Machine-learning estimates, not calculations

compound	symmetry	system	method	remark	result
monoclinic hafnium oxide	P2_1/c, no. 14	Sc–Ag complex (Sc_Hf–Ag_Hf)	ML-predicted HSE06	shallow levels aren't counted	transition level above valence band (-1/-2) 1.25 eV
4H-silicon carbide	-	vanadium replacing Si paired with Cu replacing Si	estimated HSE06	shallow levels aren't counted	transition level above valence band (+1/0) 0.07 eV
sapphire (alumina)	-	Y–Ba complex (Y_Al–Ba_Al)	ML-predicted HSE06	shallow levels aren't counted	transition level above valence band (+2/+1) 0.43 eV
c-boron nitride	-	Sc–O complex (Sc_B–O_N)	ML-estimated HSE06	shallow levels aren't counted	transition level above valence band (0/-1) 4.87 eV
monoclinic gallium oxide	-	Fe–Fe complex (Fe_Ga–Fe_Ga)	surrogate HSE06	shallow levels aren't counted	transition level above valence band (+1/0) 0.67 eV
w-aluminum nitride	-	Cl–Zr complex (Cl_i–Zr_Al)	ML-HSE06	shallow levels aren't counted	transition level above valence band (-1/-2) 5.49 eV
alpha-quartz silica	P3_221, no. 154	vacancy–Zn complex (V_O–Zn_Si)	surrogate HSE06	shallow levels aren't counted	transition level above valence band (+2/+1) 0.19 eV
periclase (magnesium oxide)	-	N–F complex (N_i–F_O)	ML-HSE06	shallow levels aren't counted	transition level above valence band (+2/+1) 1.73 eV